Neural-network predictions for known or invented materials (not first-principles results).

BaNi9 [P-3, #147] by ML-r2SCAN meta-GGA => modulus of elasticity in shear 43.2 GPa
Sr3LaIn2Ta2O12 [P1] by ML-r2SCAN meta-GGA => modulus of elasticity in shear 65 GPa